Estimated by a model fitted to DFT

1. film of cubic FeCo(110) on cubic Laves phase YPt2(110): ML-predicted r²SCAN+rVV10 ideal work of separation 3.38 J m⁻²
2. film of hexagonal Mg(10-11) on hcp Tl(10-10): ML-predicted r²SCAN+rVV10 ideal work of separation 1.1 J m⁻²
3. film of layered LiNbO2(0001) on cubic NaBr(100): ML-predicted r²SCAN+rVV10 ideal work of separation 0.49 J m⁻²
4. film of monoclinic Sr2Ru3O10(100) on cubic SrCl2(111): ML-predicted r²SCAN+rVV10 (remark: this method failed a lab check: work of separation) ideal work of separation 0.31 J m⁻²
5. film of tetragonal MoSi2(001) on CsCl-type SmRh(100): ML-predicted r²SCAN+rVV10 ideal work of separation 4.68 J m⁻²
6. film of tetragonal LaOCl(001) on rhombohedral InSe(0001): ML-predicted r²SCAN+rVV10 ideal work of separation 0.19 J m⁻²
7. film of cubic ThN(100) on rock-salt MgO(100): ML-predicted r²SCAN+rVV10 (remark: this method failed a lab check: work of separation) ideal work of separation 0.62 J m⁻²
8. P63/mmc Ru(10-10) on I41/amd Sn(110): ML-predicted r²SCAN+rVV10 ideal work of separation 3.47 J m⁻²
9. film of trigonal TiTe2(0001) on rhombohedral RbTmO2(10-11): ML-predicted r²SCAN+rVV10 (remark: this method failed a lab check: work of separation) ideal work of separation 0.33 J m⁻²
10. P-3m1 Ni2In3(0001) on Im-3m Li(110): ML-predicted r²SCAN+rVV10 ideal work of separation 2.11 J m⁻²
11. film of cubic YZn(100) on tetragonal WB(001): ML-predicted r²SCAN+rVV10 ideal work of separation 3.63 J m⁻²
12. film of orthorhombic TiSi(001) on rhombohedral Ca2AsI(0001): ML-predicted r²SCAN+rVV10 (remark: this method failed a lab check: work of separation) ideal work of separation 0.43 J m⁻²
13. film of fluorite-type PrH2(110) on cubic LaH2(110): ML-predicted r²SCAN+rVV10 ideal work of separation 1.81 J m⁻²
14. film of bcc Mo(100) on hexagonal LaCu2(0001): ML-predicted r²SCAN+rVV10 ideal work of separation 3.78 J m⁻²
15. film of hexagonal Ta3AlC2(0001) on fcc Cu(100): ML-predicted r²SCAN+rVV10 ideal work of separation 4.37 J m⁻²
16. film of L12 VRh3(110) on monoclinic Cu2GeSe3(010): ML-predicted r²SCAN+rVV10 (remark: this method failed a lab check: work of separation) ideal work of separation 3.28 J m⁻²
17. Co(0001) on W2B(101): ML-predicted r²SCAN+rVV10 (remark: this method has passed no lab check, and failed one on pairs that react) ideal work of separation 5.01 J m⁻²
18. film of B2 VTc(110) on TiO2(110) (P42/mnm): ML-predicted r²SCAN+rVV10 (remark: this method failed a lab check: work of separation) ideal work of separation 2.23 J m⁻²
19. film of tetragonal FeNi(101) on tetragonal Mn2Au(001): ML-predicted r²SCAN+rVV10 ideal work of separation 3.55 J m⁻²
20. P2/c InNbO4(010) on Fdd2 PtF4(010): ML-predicted r²SCAN+rVV10 ideal work of separation 1.18 J m⁻²
21. film of cubic CoSi2(111) on cubic Yb(111): ML-predicted r²SCAN+rVV10 ideal work of separation 3.28 J m⁻²
22. film of fcc Au(111) on cubic SrHg(100): ML-predicted r²SCAN+rVV10 ideal work of separation 2.33 J m⁻²
23. film of cubic Laves phase ScNi2(100) on scheelite-type CaZnF4(001): ML-predicted r²SCAN+rVV10 (remark: this method failed a lab check: work of separation) ideal work of separation 1.82 J m⁻²
24. film of hexagonal Tc(10-11) on tetragonal CrO2(100): ML-predicted r²SCAN+rVV10 ideal work of separation 2.78 J m⁻²
25. Fm-3m YSe(100) on Fm-3m ThO2(111): ML-predicted r²SCAN+rVV10 (remark: this method failed a lab check: work of separation) ideal work of separation 0.64 J m⁻²
26. Pm-3m VTc(111) on P63/mmc Er(0001): ML-predicted r²SCAN+rVV10 ideal work of separation 3.95 J m⁻²
27. film of brownmillerite Ba2In2O5(100) on cubic GaSb(100): ML-predicted r²SCAN+rVV10 ideal work of separation 3.17 J m⁻²
28. film of orthorhombic SrNbO3(010) on monoclinic Sr2Ru3O10(10-1): ML-predicted r²SCAN+rVV10 ideal work of separation 4.07 J m⁻²
29. film of cubic ZrRu(100) on rhombohedral AlF3(01-12): ML-predicted r²SCAN+rVV10 (remark: this method failed a lab check: work of separation) ideal work of separation 1.31 J m⁻²
30. Au(001) on ZrN(110): ML-predicted r²SCAN+rVV10 (remark: this method has passed no lab check, and failed one on pairs that react) ideal work of separation 2.74 J m⁻²
31. Pmmn CuTe(001) on Fm-3m Ni(111): ML-predicted r²SCAN+rVV10 ideal work of separation 1.49 J m⁻²
32. film of rhombohedral PdCoO2(01-12) on orthorhombic PbZrO3(011): ML-predicted r²SCAN+rVV10 (remark: this method failed a lab check: work of separation) ideal work of separation 1.17 J m⁻²